Provenance: each value below was estimated by a machine-learned model emulating the named method, and none was calculated or measured. Some random noise has been added.

Note on molybdenum disilicide-type WSi2(001) coated with Co(0001), with 1.3e15 C atoms per square centimetre at the boundary (remark: not checked against measurements): relaxed work of separation (impurity left on the energetically preferred surface) with surrogate r2SCAN is about 2.1 J/m².
Here the pair binding strength (energy by which the neutral pair lies below its separate neutral constituents) for SnO2 (P42/mnm) with Te at a site normally held by O sitting right next to the C-on-O substitution is given by surrogate HSE06 as about 1.6 eV.
In the case of Be on the Ga sublattice in the first coordination shell of Hf at an interstitial site in β-Ga2O3, the binding energy (separated minus paired, all defects neutral) from surrogate HSE06 is 4.9 eV.
[surrogate r2SCAN+rVV10] The work of separation (relaxed separated slabs minus the joined interface, per unit area, with the impurity on its preferred side) for Cd(0001) deposited over F at a dose of 6.2e14 cm^-2 on lithium niobate-type LiTaO3(11-20) (remark: this method failed a lab check: a work of adhesion's change between two substrates) is 1.3 J/m².
With the surrogate r2SCAN+rVV10 functional, the relaxed adhesion energy (work per area to split the interface, minimized over which surface keeps the impurity) for the CuPd(110)-on-VN(001) (rock salt structure) interface carrying 1.1e15 S atoms per square centimetre (remark: this method has passed no lab check, and failed one on pairs that react) works out to 1.6 J/m².
Within surrogate r2SCAN, the best-site segregation energy (interface minus semiconductor interior) for an interface between GdSi (FeB type) and Ge(001) containing P occupying one Ge site (remark: an idealized interface) comes to -2.74 eV.
Entry for the Mg2V complex in Si with an interstitial N atom attached: surrogate HSE06 sequential binding energy (energy with which the preformed neutral cluster holds one further neutral interstitial) = 3.8 eV.
If you need the work of separation (relaxed separated slabs minus the joined interface, per unit area, with the impurity on its preferred side) for NiAl(110) on FeB-type TiB(101) with F at 0.58 monolayer coverage trapped beneath the film (remark: not checked against measurements), surrogate r2SCAN gives 0.8 J/m².
Our surrogate HSE06 estimate of the pair dissociation energy (energy needed to split the neutral pair into isolated neutral defects) for one Be atom in place of a host Y atom directly beside interstitial Co in Y2O3 (Ia-3) is about 5.99 eV.
The surrogate r2SCAN result for the best-site segregation energy of YGe on Si(001) with As at a site normally held by Si at the interface (remark: an idealized interface) is -0.9 eV.
The surrogate r2SCAN+rVV10 film-substrate work of separation (including relaxation, with the impurity remaining on the surface where it is more stable) for the interface between Sn(100) and YF3(001) (β-YF3 structure) containing 9.2e14 atoms/cm² of F (remark: this method failed a lab check: a work of adhesion's change between two substrates) is 0.9 J/m².
In the surrogate r2SCAN+rVV10 description of Pt(111) on PtCoO2(01-12) (delafossite structure) with O at a dose of 1.2e15 cm^-2 between them (remark: this method has passed no lab check, and failed one on pairs that react), the film-substrate work of separation (including relaxation, with the impurity remaining on the surface where it is more stable) is 1.4 J/m².
Within the surrogate HSE06 approximation, the interstitial-to-cluster binding energy for germanium containing the Zr interstitial attached to a vacancy whose nearest neighbours include three N (remark: all defects neutral) takes the value 4.53 eV.
Question: For the nearest-neighbour pair of Zn substituting for C and a single In atom replacing C in C (Fd-3m), what is the binding energy (drop in energy from two distant neutral defects to one neutral pair) in surrogate HSE06? Answer: about 2.8 eV.
Method: surrogate r2SCAN; property: best-site segregation energy (interface minus semiconductor interior); structure: an interface between C49-TiSi2 and Ge(111) containing a single N interstitial (remark: an idealized interface); value: -3.2 eV.
The pair binding strength (energy by which the neutral pair lies below its separate neutral constituents) for a complex of the Mn_i defect and an interstitial Zr atom at nearest-neighbour separation in Ge (Fd-3m), according to surrogate HSE06, is 2.0 eV.
Turning to molybdenum disilicide-type MoSi2(001) covered first with an amount of F equivalent to 0.80 ML and then with NiAl(110) (remark: not checked against measurements), the surrogate r2SCAN film-substrate work of separation (including relaxation, with the impurity remaining on the surface where it is more stable) amounts to about 0.45 J/m².
